# Neural-network predictions for real and hypothetical materials (not first-principles results)

ML-r2SCAN+rVV10 run on amorphous Pd76Si24 oxide (remark: a learned potential made the glass) finished: density = 5.12 g/cm³
ML-r2SCAN+rVV10 run on ZnGeWO6 (0001) surface [P312] finished: surface energy = 0.76 J/m²